Cs2NaIrF6 (Fm-3m) was studied in ML-HSE06, where its predicted VBM–CBM gap equals 4.64 eV.